Approximate values from a learned model for possibly hypothetical materials

| formula | symmetry | theory | hole mass (in the ab plane) [m_e] |
|---|---|---|---|
| Sn2PF | R3m | ML-r²SCAN | 0.88 |
| Ba2(OH)2ICl | P3m1 | ML-r²SCAN | 1.38 |